Learned estimates of DFT results for possibly hypothetical materials (not simulated directly)

We ran ML-r2SCAN+rVV10 on cubic TaC(100) with a cubic V<sub>3</sub>Sb(100) overlayer and found that its contact potential difference is -0.10 eV. We ran ML-r2SCAN+rVV10 on tetragonal TiGa<sub>3</sub>(101) with a rutile IrO<sub>2</sub>(100) overlayer and found that its contact potential difference is 1.81 eV. We ran ML-r2SCAN+rVV10 on Pm-3m LaB6(111) on Pnnm Ti2Se(010) and found that its contact potential difference is 0.16 eV. When hexagonal Ti<sub>5</sub>Si<sub>3</sub>(10-10) with an α-MoB(001) overlayer is calculated with ML-r2SCAN+rVV10, the contact potential difference is 0.92 eV. We ran ML-r2SCAN+rVV10 on tetragonal TiAlN<sub>2</sub>(001) [rock salt (100)] with a body-centered tetragonal In(101) overlayer, coincidence cell 4 and found that its contact potential difference is 2.31 eV. We ran ML-r2SCAN+rVV10 on tetragonal MnPd(110) with a hexagonal Mg(0001) overlayer and found that its contact potential difference is -0.41 eV. When Fm-3m Co2FeAl(111) on C2/m NbSb2(20-1) is calculated with ML-r2SCAN+rVV10, the contact potential difference is -0.74 eV. We ran ML-r2SCAN+rVV10 on cubic YSb(100) with a cubic Co<sub>2</sub>MnGa(110) overlayer and found that its contact potential difference is 0.68 eV. We ran ML-r2SCAN+rVV10 on Pm-3m SrMg(100) on Fm-3m Au(100) and found that its contact potential difference is -1.95 eV. We ran ML-r2SCAN+rVV10 on rhombohedral MoB<sub>2</sub>(01-12) with a rhombohedral HgIn(10-14) overlayer and found that its contact potential difference is -0.46 eV. We ran ML-r2SCAN+rVV10 on fcc Cu(100) with a CsCl-type TmTl(111) overlayer, coincidence cell 3 and found that its contact potential difference is -1.19 eV. When Im-3m Na(100) on P63/mmc Tb(10-10) is calculated with ML-r2SCAN+rVV10, the contact potential difference is -0.75 eV. When monoclinic TaSb<sub>2</sub>(20-1) with a hexagonal V<sub>2</sub>AlC(0001) overlayer is calculated with ML-r2SCAN+rVV10, the contact potential difference is 0.05 eV. We ran ML-r2SCAN+rVV10 on cubic ZrN(100) with a cubic NbO(100) overlayer and found that its contact potential difference is 1.18 eV. When hexagonal BaAg<sub>5</sub>(0001) with a cubic RhSi(111) overlayer is calculated with ML-r2SCAN+rVV10, the contact potential difference is 1.08 eV. We ran ML-r2SCAN+rVV10 on orthorhombic HfSi<sub>2</sub>(010) with a rhombohedral LiPb(01-12) overlayer and found that its contact potential difference is -0.88 eV. When cubic CoAl(110) with a cubic ZrN(100) overlayer is calculated with ML-r2SCAN+rVV10, the contact potential difference is -2.84 eV. When P4/mmm TaRu(101) on P63/mmc Mg(10-11), fit 3 is calculated with ML-r2SCAN+rVV10, the contact potential difference is 0.89 eV. When Ni<sub>3</sub>As(110) [I-4] with a hexagonal Cr<sub>2</sub>AlC(0001) overlayer is calculated with ML-r2SCAN+rVV10, the contact potential difference is -0.05 eV. When tetragonal TaO<sub>2</sub>(100) with a bcc Li(111) overlayer is calculated with ML-r2SCAN+rVV10, the contact potential difference is -1.54 eV. We ran ML-r2SCAN+rVV10 on monoclinic MoO<sub>2</sub>(010) with a cubic Ca(111) overlayer and found that its contact potential difference is -2.89 eV. We ran ML-r2SCAN+rVV10 on bcc Na(111) with an orthorhombic ScSi(111) overlayer and found that its contact potential difference is 1.45 eV. When tetragonal Ti<sub>5</sub>Si<sub>4</sub>(001) with a monoclinic MoO<sub>2</sub>(010) overlayer is calculated with ML-r2SCAN+rVV10, the contact potential difference is 2.32 eV. We ran ML-r2SCAN+rVV10 on P4/mbm Nb3B2(100) on P42/mnm TaO2(100) and found that its contact potential difference is -0.64 eV.